Surrogate-model predictions

{"formula": "scandium arsenide (100)/YCuS2(100) stack", "xc": "ML-estimated r²SCAN+rVV10", "remark": "this method failed a lab check: work of separation", "work of separation [J/m²]": 0.82}
{"formula": "P6/mmm YCu5(11-21) on Fm-3m Au(110)", "xc": "ML-estimated r²SCAN+rVV10", "work of separation [J/m²]": 3.11}